crystal; method; remark; estimated optical band gap (Tauc) [eV]
65.2HfO2–26.1BaO–8.7Sc2O3 glass (mol%); ML-r²SCAN with HSE06's shift; "a learned potential made the glass; this method failed a lab check"; 5.45